Predictions of a model fitted to DFT for materials that may not exist (not simulated directly)

According to ML-r²SCAN on a learned potential's paths, Va(Bi) migration in YBiO3 (P63cm, #185) (ion charge: 3, path: the easiest) has a migration barrier of 1.99 eV.

According to ML-r²SCAN, In2Sm7Rb7Te2S15 (Pm, #6) (at 300 K) has a κ_lat without phonon-isotope scattering of 1.16 W m⁻¹ K⁻¹.